crystal  space group  functional  average electron effective mass [m₀]
Np(PO4)F  Cmcm  ML-r2SCAN+U  7.1
La2Ti3Mn2PtO14  R-3  ML-r2SCAN+U  4.2
P10H4N2S6  P-1  ML-r2SCAN+rVV10  1.75
Li2SeCl6  R-3  ML-r2SCAN+rVV10  2.60
CaCd2Fe3I12  I-4  ML-r2SCAN+U+rVV10  9.9
Al2GeCl8  P1  ML-r2SCAN+rVV10  2.9
Al2SnO(AuO3)2  R32  ML-r2SCAN  0.91
manganese yttrium niobium oxide MnYNbO6  P4_2nm  ML-r2SCAN+U  1.19